Rough figures, taken from calculations and perturbed at random

Task: estimate the approximate HSE06 result for a complex of iron on the gallium site and substitutional hafnium on the gallium sublattice in β-Ga2O3.
Answer: charge transition level (+1/0) below the conduction band minimum 1.59 eV

Task: estimate the approximate HSE06 result for a single O atom replacing C in the first coordination shell of an empty C lattice site in C (Fd-3m).
Answer: ε(+2/+1) measured down from the conduction band edge 5.05 eV

Q: What does approximate HSE06 give for one Ga atom in place of a host Sb atom in the first coordination shell of Zn at a site normally held by Ga in GaSb-I?
A: The -1/-2 level below the conduction band minimum is 0.34 eV.

Task: estimate the approximate HSE06 result for As replacing an In atom in ZB InP.
Answer: charge transition level (+1/0) below the conduction band minimum -0.13 eV

Task: estimate the approximate HSE06 result for Zn on the Sn site beside Zn substituting for Sn in rutile SnO2 (remark: the host may rearrange around Zn_Sn–Zn_Sn(-2)).
Answer: E_C − ε(-2/-3) 0.59 eV

Q: What does approximate HSE06 give for N vacancy in wurtzite GaN?
A: The +1/0 level below the conduction band minimum is 0.15 eV.

Task: estimate the approximate HSE06 result for Hf substituting for Al paired with an Al vacancy in α-Al2O3.
Answer: CBM-referenced depth of ε(-1/-2) 6.31 eV

Task: estimate the approximate HSE06 result for a single Na interstitial directly beside Mg substituting for Si in quartz (SiO2) (P3221).
Answer: 0/-1 level below the conduction band minimum 5.6 eV

Q: What does approximate HSE06 give for a nearest-neighbor pair of a Ta atom occupying a Zr site and Cl on the O site in monoclinic ZrO2 (P21/c)?
A: The ε(+2/+1) measured down from the conduction band edge is 0.81 eV.

Task: estimate the approximate HSE06 result for the Mg_In-Mg_In complex in cubic In2O3 (remark: the host may rearrange around Mg_In–Mg_In(+1)).
Answer: depth of the +1/0 level below the CBM 2.36 eV

Q: What does approximate HSE06 give for a silicon vacancy beside a missing oxygen atom in orthorhombic Si2N2O (remark: v_O–v_Si(-3) may not be converged; v_O–v_Si(-4) may not be converged)?
A: The distance of the -3/-4 level below the conduction band is 1.35 eV.

Task: estimate the approximate HSE06 result for a complex of scandium in place of one aluminum atom and zirconium at an aluminum site in wurtzite AlN.
Answer: transition level below conduction band (+1/0) 1.14 eV